Output of a DFT surrogate for known or invented materials (not calculations).

Calculations on PrBeCoN5 (P21/c) with ML-r2SCAN+U yield an average electron effective mass of 2.30 m₀.

With ML-r²SCAN, we obtain for Zn2ZrMo4N8 (P2/c) an average electron effective mass of 0.84 m₀.

Calculations on NaB2AuF11 (Immm) with ML-r2SCAN+rVV10 yield an average electron effective mass of 14.0 m₀.

Calculations on Cs5K3Ba5Na2O10 (C2) with ML-r²SCAN yield an average electron effective mass of 0.53 m₀.

With ML-r2SCAN+rVV10, we obtain for Rb6Sr2Ga2O7 (P222_1) an average electron effective mass of 0.73 m₀.

With ML-r²SCAN, we obtain for stannane (I4_1/a) an average electron effective mass of 0.66 m₀.

Calculations on HfSnCl6 (R-3) with ML-r2SCAN+rVV10 yield an average electron effective mass of 2.10 m₀.

With ML-r2SCAN+U+rVV10, we obtain for KRu2Cl6 (C2/m) an average electron effective mass of 16.3 m₀.

Calculations on ordered RbErTa1.5Nb0.5S7 (P-1) with ML-r²SCAN yield an average electron effective mass of 2.41 m₀.

With ML-r2SCAN+U+rVV10, we obtain for KNaMnBr4 (P2_1/m) an average electron effective mass of 0.43 m₀.

With ML-r2SCAN+U, we obtain for Sn3Ra5MnTi7O24 (Cm) an average electron effective mass of 2.64 m₀.

Calculations on AgAu4I4Cl (I2_12_12_1) with ML-r²SCAN yield an average electron effective mass of 0.62 m₀.